Approximate values from a learned model (not first-principles results):

1. Ag4In3Sn in I4/mmm: ML-DFT-r2SCAN predicted band-gap energy 0.00 eV